Estimates, from a fitted model

If I recall correctly, Au<sub>1.6</sub>Pt<sub>2.4</sub> has an ML-estimated elastic constant C12 of 187 gigapascals.